Estimates for ideal, clean interfaces

When rhombohedral HgIn (11-20) with a bcc Ta (110) overlayer is calculated with estimated r2SCAN+rVV10, the work of separation W_sep is 2.53 J/m^2.

When orthorhombic PdSi (011) with a tetragonal Ti5Te4 (110) overlayer is calculated with estimated r2SCAN+rVV10, the work of separation W_sep is 1.13 J/m^2.

We ran estimated r2SCAN+rVV10 on fcc Pt (100) with a trigonal IrGe4 (10-11) overlayer and found that its work of separation W_sep is 3.83 J/m^2.

When R-3m Sb(0001) on Cmcm HfGe2(021) is calculated with estimated r2SCAN+rVV10, the work of separation W_sep is 0.66 J/m^2.

When orthorhombic V2B3 (010) with a marcasite-type CuSe2 (101) overlayer is calculated with estimated r2SCAN+rVV10, the work of separation W_sep is 3.65 J/m^2.

When orthorhombic CrB (111) with a hexagonal C (0001) overlayer is calculated with estimated r2SCAN+rVV10, the work of separation W_sep is 0.24 J/m^2.

We ran estimated r2SCAN+rVV10 on cubic SiGe (110) with a half-Heusler LiZnP (110) overlayer and found that its work of separation W_sep is 2.11 J/m^2.

When a Sn (100) coating on corundum-type Al2O3 (01−12) is calculated with estimated r2SCAN+rVV10 (remark: this method failed a lab check: a work of adhesion's change between two substrates), the work of separation W_sep is 0.52 J/m^2.

We ran estimated r2SCAN+rVV10 on tetragonal Zr2Si (211) with a body-centered tetragonal In (001) overlayer and found that its work of separation W_sep is 2.15 J/m^2.

We ran estimated r2SCAN+rVV10 on Pm-3m CuAu3(100) on P63/mmc InSe(0001) (remark: this method failed a lab check: work of separation) and found that its work of separation W_sep is 0.75 J/m^2.

We ran estimated r2SCAN+rVV10 on hexagonal VB2 (10-12) with a cubic BaMoO3 (100) overlayer and found that its work of separation W_sep is 3.86 J/m^2.

We ran estimated r2SCAN+rVV10 on P63/mmc Hf(0001) on C2/m TaAs2(20-1) and found that its work of separation W_sep is 4.04 J/m^2.